crystal & symmetry & case & method & remark & result \\
\hline
CaCu6Ge2 & P4/mmm & (001) facet & an ML model of the study of adsorption in HSE06+D4 (starting from r2SCAN's structures) & - & E_ads of COOH (HSE06+D4) -1.7 eV \\
a-SiO2/a-HfO2 (oxide layer: 75% Rb + 25% Nb) & - & - & ML-r2SCAN & a learned potential made the glass; this method failed a lab check; the HfO2 is largely crystalline & Vt shift -1.65 V \\
Y2Ag3ScS6 & P1 & for T = 300 K & ML-r2SCAN & - & κ_lat without phonon-isotope scattering 0.7 W/m-K \\
HfAl3/Si(110) interface, with Te segregation & - & - & ML-r2SCAN & - & interface energy per unit area 1.2 J/m^2 \\
Au3ScO6 & P-1 & point defect Cl_O & ML-DD-RSH-CAM & further charges may be stable & trap level Et − Ev (0/-) 3.1 eV \\
Ca2RuMoO6 & I4/m & (001) facet, from the bulk band edges & ML-r2SCAN+U & - & ionisation energy 3.4 eV \\
Na3Li4AgSn8Te12 & P63/mmc & - & ML-r2SCANh & - & formation energy -0.6 eV per atom \\
interface of In0.875Al0.125As0.25P0.75 with Al0.8125Ga0.1875As, strained to InP (001) & - & - & ML-HSE06 + spin-orbit coupling & this method failed a lab check & ΔEv (In0.875Al0.125As0.25P0.75 relative to Al0.8125Ga0.1875As) -0.1 eV \\
NaAgSe & R-3m & - & ML-r2SCAN+D4 & - & formation energy -0.7 eV per atom \\
GeSe(001) [Pnma]/CdS(110) [F-43m] interface & - & - & ML-r2SCAN+rVV10 with HSE06 band edges & - & ΔEv (GeSe relative to CdS) 1.5 eV \\
Ti3Sn2W2O16 & Aea2 & (111) facet & ML-r2SCAN+rVV10 & - & ionisation energy 7.7 eV \\
interface between Al0.7Ca0.3O1.35 and Si3Ge & - & - & ML-r2SCAN with hybrid band edges & a learned potential made the glass; this method failed a lab check & ΔEc (Al0.7Ca0.3O1.35 relative to Si3Ge) 2.0 eV \\
CaInN & P4/nmm & - & ML-r2SCAN & - & electron-phonon resistivity at 300 K 17 μΩ-cm \\
Tl2MoO2F4 & Ama2 & (100) surface, from the bulk band edges & ML-r2SCAN & - & ionisation energy 7.1 eV \\
Cs2WS4 & I-42m & point defect W_i & ML-r2SCAN+rVV10 with HSE06 band edges & further charges may be stable & trap level Et − Ev (+/0) 1.9 eV \\
Ga4GeTe4 & I-4 & (110) facet & ML-r2SCAN & - & ionisation energy 5.2 eV \\
AlTaO4(001) [Pbcn]/Zn2SnO4(001) [Imma] [spinel (100)] interface & - & - & ML-r2SCAN+rVV10 with HSE06 band edges & - & ΔEv (AlTaO4 relative to Zn2SnO4) -0.9 eV \\
a-IGZO (In:Zn:Ga = 53:29:18) & - & - & ML-r2SCAN & a learned potential made the glass & static dielectric constant ε0 15 \\
TiVFe6 & P4/mmm & (112) facet & ML-r2SCAN & - & work function φ 4.7 eV \\
I4/mcm Ta2Ni(101) on Pnma NdRhO3(100) & - & - & ML-r2SCAN+rVV10 & this method failed a lab check & work per unit area to separate the interface into two free surfaces 4.9 J/m^2 \\
Tl3PaGd2O6 & C2/m & - & ML-HSE06 & - & estimated band-gap energy 0.0 eV \\
a-Hf17.9Ba12.7Si5.2Zr4O47N13.2 & - & - & ML-r2SCAN with HSE06's shift & a learned potential made the glass; this method failed a lab check & estimated Tauc bandgap Eg 3.9 eV \\
NaMgF3 & R-3 & - & ML-r2SCAN+rVV10 & - & modulus of rigidity (G) 36 GPa \\
Sc6ZrN7 & C2/m & - & ML-r2SCAN & - & bulk modulus 220 GPa \\
YRu2 & I4/mmm & (101) facet & ML-r2SCAN & - & surface energy 1.8 J/m^2 \\
Cs2UISe5 & P-4 & - & ML-r2SCAN+U & - & effective mass of a hole (m*h) 2.3 m0 \\
Ca3Tc2O10 & C2/m & - & ML-r2SCAN & - & electron effective mass m* 3 m0 \\
CoPS3 & C2/m & - & ML-HSE06 & - & electronic contribution to the dielectric constant 6.3 \\
kesterite Cu2BeSnSe4 & - & point defect Mg_Cu, in the growth regime where the defect forms most readily & ML-r2SCAN with HSE06 band edges & further charges may be stable & formation energy ΔEf with the Fermi level at the center of the bandgap 0.6 eV \\
amorphous Si/La-doped Al2O3 (13 cation % Si and 4 cation % La) & - & - & ML-r2SCAN & a learned potential made the glass & estimated band gap (tail states included) 4.2 eV \\
crystalline Mo3HfC4 on top of ZrO2 & - & - & ML-r2SCAN & a learned potential made the glass & unrelaxed W_sep 1.8 J/m^2 \\
AlSb/GaAs0.4375Sb0.5625 on Hg0.3125Cd0.6875S(110) & - & - & ML-HSE06 + spin-orbit coupling & this method failed a lab check & ΔEc (GaAs0.4375Sb0.5625 relative to AlSb) -0.3 eV \\